# Machine-learning estimates for real and hypothetical materials

Mn4Fe6Si5 (Ama2) by ML-HSE06 → estimated band gap 0.0 eV